Surrogate-model predictions

ML-predicted r2SCAN+rVV10 predicts that the Os(10-11) (P6_3/mmc)/SrP(10-10) (P-62m) interface (remark: this method failed a lab check: work of separation) has an interfacial work of separation of 2.92 J m⁻².

ML-predicted r2SCAN+rVV10 predicts that the V3Ge(110) (Pm-3n)/HfIr3(100) (Pm-3m) interface has an interfacial work of separation of 6.48 J m⁻².

ML-predicted r2SCAN+rVV10 gives the TaSb2(001) (C2/m)/CdZnTe2(112) (P-4m2) [zincblende (110)] interface (remark: this method failed a lab check: work of separation) an interfacial work of separation of 1.25 J m⁻².

ML-predicted r2SCAN+rVV10 predicts that In(101) in contact with Si-terminated W5Si3(110) (W5Si3 type) (remark: this method has passed no lab check, and failed one on pairs that react) has an interfacial work of separation of 1.46 J m⁻².

ML-predicted r2SCAN+rVV10 gives P63/mmc AlTi4N3(0001) on Pm-3m YAg(110) an interfacial work of separation of 2.98 J m⁻².

ML-predicted r2SCAN+rVV10 predicts that the InBi(102) (P4/nmm)/Ta5Si3(101) (I4/mcm) interface has an interfacial work of separation of 2.16 J m⁻².

ML-predicted r2SCAN+rVV10 predicts that F-43m CdSe(100) on P-4m2 Si3Ge(110) [diamond structure (100)] has an interfacial work of separation of 1.41 J m⁻².

ML-predicted r2SCAN+rVV10 predicts that the Ir3Ge7(110) (Im-3m)/LuNiSb(110) (F-43m) interface (remark: this method failed a lab check: work of separation) has an interfacial work of separation of 2.47 J m⁻².